Estimated by a model fitted to DFT

cubic MgAu(110)/rhombohedral CsICl2(01-12) | ML-estimated r2SCAN+rVV10 (remark: this method failed a lab check: work of separation) | W_sep 1.05 J m-2
tetragonal BaTe3(100)/tetragonal Pr2O2Te(101) | ML-estimated r2SCAN+rVV10 | W_sep 0.59 J m-2
P63/mmc Tm(0001) on P6222 NbSi2(0001) | ML-estimated r2SCAN+rVV10 | W_sep 3.39 J m-2
film of Ca(001) on S-terminated Ti2SC(0001) | ML-estimated r2SCAN+rVV10 (remark: this method has passed no lab check, and failed one on pairs that react) | W_sep 2.67 J m-2
NiAl(110) on Al2O3(100) (β-gallia structure) | ML-estimated r2SCAN+rVV10 (remark: this method failed a lab check: a work of adhesion's change between two substrates) | W_sep 0.55 J m-2
Fd-3m C(110) on Pbcn Rh2S3(010) | ML-estimated r2SCAN+rVV10 | W_sep 2.88 J m-2
cubic SrMg(100)/cubic PtAl(110) | ML-estimated r2SCAN+rVV10 | W_sep 2.98 J m-2
cubic ScNi2(111)/monoclinic TiO(001) | ML-estimated r2SCAN+rVV10 | W_sep 2.86 J m-2